Machine-learning estimates, not calculations

Pnma Cr3C2(001) on R-3m Ba2NF(10-14) / ML-estimated r2SCAN+rVV10 (remark: this method failed a lab check: work of separation) / work of separation (WoS): 1.88 J/m^2
tetragonal TiAlN$_{2}$(001) [rock salt (100)]/InSe(0001) (P-6m2) junction / ML-estimated r2SCAN+rVV10 (remark: this method failed a lab check: work of separation) / work of separation (WoS): 0.82 J/m^2
hexagonal TiSe(10-10)/cubic ThN(100) junction / ML-estimated r2SCAN+rVV10 / work of separation (WoS): 1.19 J/m^2
HfO$_{2}$(210) (Pca2$_{1}$)/hexagonal K$_{3}$P(10-10) junction / ML-estimated r2SCAN+rVV10 / work of separation (WoS): 1.08 J/m^2
cubic AuZn(111)/monoclinic TiO(20-1) junction / ML-estimated r2SCAN+rVV10 / work of separation (WoS): 2.36 J/m^2
cubic NdTe(100)/monoclinic NdS$_{2}$(100) junction / ML-estimated r2SCAN+rVV10 (remark: this method failed a lab check: work of separation) / work of separation (WoS): 0.85 J/m^2
I4/mmm Sr2TiO4(110) on P63/mmc LaSeF(10-12) / ML-estimated r2SCAN+rVV10 / work of separation (WoS): 1.16 J/m^2
orthorhombic NiB(010)/TaN(11-20) (P-6m2) junction / ML-estimated r2SCAN+rVV10 / work of separation (WoS): 3.52 J/m^2